# ML estimates for possibly hypothetical materials (not calculations)

Sc2Ti2O5Se2 (I4/mmm), neutral Sc vacancy, Sc-rich
functional: ML-r2SCAN meta-GGA
formation energy: 8.5 eV

Ca₅Sm₈Mn₄O₂₁ (No. 87)
functional: ML-r²SCAN+U
remark: without LO-TO splitting
highest zone-center phonon: 584 cm⁻¹

CsMo₆Cl₁₃ (No. 2), (011̄) facet, from the bulk band edges
functional: ML-r²SCAN+U+rVV10
ionization energy: 6.5 eV

MgSSnO₄ (No. 74)
functional: ML-r2SCAN meta-GGA
static dielectric constant: 19

Ca₃Y₉In₂Cu₄ (No. 166), neutral In vacancy, In-rich limit
functional: ML-r2SCAN meta-GGA
formation energy: 2.7 eV

ordered Sb₂Se₂.₆₂₅S₀.₃₇₅ (No. 2), In on the Sb site
functional: an ML model of the study of a defect (r²SCAN+rVV10, against HSE06's band edges, with one trapped carrier's self-interaction removed)
remark: further charges may be stable
defect's formation energy in mid-gap, under the growth that favours it: 0.4 eV

Al₃H₄F₅ (No. 15)
functional: ML-r2SCAN meta-GGA
hole mass: 2.0 m_e

Y₄Ga₃ (No. 166)
functional: ML-vdW-DF-cx
formation energy: -0.5 eV per atom

Zn (0001)/single-layer HfSe₂ contact
functional: ML-r²SCAN+rVV10
unrelaxed work of separation: 0.5 J/m²

ZnIn₂GeN₄ (No. 121), (102) facet
functional: ML-r2SCAN meta-GGA
ionization energy: 5.3 eV

HfIn₃As₂P₂ (No. 156)
functional: ML-r2SCAN meta-GGA
formation energy: -0.5 eV per atom

AuSbO₄ (No. 15), N on the O site
functional: ML-HSE06 hybrid DFT
remark: further charges may be stable
transition level above valence band (+1/0): 0.6 eV

Sr₂MgO₂(SO₄) (No. 67)
functional: ML-HSE06 hybrid DFT
estimated band gap: 5.3 eV

amorphous S20Al26Te11Se43
functional: ML-r²SCAN+rVV10
remark: a learned potential made the glass
formation energy: -0.6 eV/atom

Al0.4375Ga0.5625N/In0.25Al0.625Ga0.125N on GaN(0001)
functional: ML-HSE06 + SOC
remark: this method failed a lab check
electron barrier from the first layer into the second: -0.5 eV

GdSc₇Al₁₄Zn₈Rh₂ (No. 115), (001) facet
functional: ML-r2SCAN meta-GGA
surface energy: 1.3 J/m²

La4In5Ga5Rh2 (I4/mmm)
functional: ML-r2SCAN meta-GGA
shear modulus: 40 GPa

amorphous Y₂₉.₈Mg₁₂.₈O₅₇.₄
functional: ML-HSE06 hybrid DFT
remark: a learned potential made the glass
estimated gap with tail states: 4.7 eV

amorphous Nb52Ta48 oxide
functional: ML-r²SCAN+rVV10
remark: a learned potential made the glass
density: 5.6 g/cm³

ScCuB (Cmcm)
functional: ML-DFT (PBEsol)
phonon-limited resistivity at 300 K: 18 μΩ cm

InTi/ZrO₂ interface, with 2 O/nm² at the interface
functional: ML-r2SCAN meta-GGA
remark: a learned potential made the glass
unrelaxed work of separation: 3.0 J/m²

I41/amd Mo2N(101) on I-42d SiO2(110)
functional: ML-r²SCAN+rVV10 with HSE06 band edges
remark: this method failed a lab check
electron barrier: 3.0 eV

CrNbO₄ (No. 34)
functional: ML-r²SCAN+U
shear modulus: 98 GPa

amorphous GeAs (atomic ratio Ge:As = 45:55)
functional: an ML model of a learned potential
density: 4.8 g/cm³

Sr3Mg2Cu30O40 (P2/c)
functional: ML-r²SCAN+U
bulk modulus: 137 GPa

Ti₆Ni₁₀Sn₇Os₃ (No. 99), (110) facet
functional: ML-r2SCAN meta-GGA
work function: 4.5 eV

Pt (111) on a ZrN (001) substrate
functional: ML-r²SCAN+rVV10
remark: this method failed a lab check
work of separation: 3.9 J/m²

PdAuGa3 (Immm)
functional: ML-r2SCAN meta-GGA
shear modulus: 26 GPa

AgSb₅O₁₃ (No. 63)
functional: ML-r2SCAN meta-GGA
bulk modulus: 135 GPa

amorphous Ta₂₀.₆Nb₅.₆Al₃.₂O₇₀.₅
functional: ML-r2SCAN meta-GGA
remark: a learned potential made the glass
static dielectric constant: 18

Cr (110) on a Mg-terminated KMgF₃ (001) substrate
functional: ML-r²SCAN+rVV10 with HSE06 band edges
electron barrier: 3.9 eV

RbHf₂SbS₆ (No. 162)
functional: ML-r²SCAN+rVV10
bulk modulus: 29 GPa